ZnSe₂O₅ in C2/c by ML-r²SCAN+rVV10 => bulk modulus 54 GPa
junction between Ge and AlAs₀.₉₃₇₅P₀.₀₆₂₅, strained to In₀.₅Al₀.₅As (001) by ML-HSE06 + spin-orbit coupling (remark: this method failed a lab check) => electron barrier from the first layer into the second 0.29 eV
(100) Pt₄Ge₂SiB surface in P2₁ by ML-PBEsol => work function 4.84 eV
LaScO₃(001) (orthorhombic perovskite structure)/Al(001) interface by ML-r²SCAN+rVV10 (remark: this method failed a lab check) => work of separation 1.40 J/m²
a-GaSiSeS (atomic ratio Ga:Si:Se:S = 13:20:30:37) by ML-r²SCAN with HSE06's shift (remark: a learned potential made the glass; this method failed a lab check) => estimated Tauc gap 2.42 eV
ZrRu/Al₂O₃ interface by ML-r2SCAN (remark: a learned potential made the glass) => unrelaxed work of separation 2.91 J/m²
Co₂FeAl(110) [Fm3̄m]/Zn₃Mo₂O₉(001) [P2₁/m] interface by ML-r²SCAN+rVV10 with HSE06 band edges (remark: this method failed a lab check) => electron barrier 1.52 eV
junction between LaInO₃ and YInO₃, strained to PbZr₀.₅Sn₀.₅O₃ (001) by an ML model of a dielectric-dependent hybrid + spin-orbit coupling (remark: this method failed a lab check) => hole barrier from the first layer into the second 0.06 eV
Cs6Ca5InBr18 in P-1 by ML-r²SCAN+rVV10 => formation energy -2.12 eV per atom
lithium aluminum telluride Li₂Al₄Te₇ in C2, tellurium vacancy, in the growth that favours it most by ML-r²SCAN+rVV10 with HSE06 band edges (remark: further charges may be stable) => formation energy with Fermi level in mid gap 1.90 eV
K₃Sc₃PoSe₅ in P2₁/m, at 300 K by ML-r²SCAN+rVV10 => isotopically pure lattice thermal conductivity 1.94 W/(m K)
I-4 Zr3Te(100) on Fm-3m KF(100), fit 2 by ML-r²SCAN+rVV10 (remark: this method failed a lab check) => work of separation 0.65 J/m²
silver holmium selenide AgHoSe₂ in R3̄m by ML-HSE06 => electronic permittivity 7.32
junction between Na₀.₅Ag₀.₅SbO₃ and CaSnO₃, strained to SrTiO₃ (001) by an ML model of a dielectric-dependent hybrid + spin-orbit coupling (remark: this method failed a lab check) => electron barrier from the first layer into the second 2.42 eV
potassium barium strontium oxide K₁₈Ba₂Sr₄O₁₅ in P4/nbm by ML-r2SCAN => electron effective mass 0.51 electron masses
intermetallic Ni₄Ru in I4/mmm by ML-r2SCAN => estimated band gap 0.00 eV